Properties predicted by machine learning for materials that may not exist:

ML-r²SCAN run on SiO2/HfO2 (amorphous, oxide dipole layer with Li/In = 75/25) (remark: a learned potential made the glass; this method failed a lab check; the HfO2 is largely crystalline) finished: ΔV_T = -0.76 V